ML-r²SCAN predicts that zirconium in iridium at 500 K has a free energy of solute segregation to grain boundaries of -0.79 eV. ML-r²SCAN gives yttrium in silver at 550 K a free energy of solute segregation to grain boundaries of -0.42 eV. ML-r²SCAN predicts that Ta in Ti at 750 K has a free energy of solute segregation to grain boundaries of -0.21 eV. ML-r²SCAN predicts that In in Cu at 450 K has a free energy of solute segregation to grain boundaries of -0.57 eV.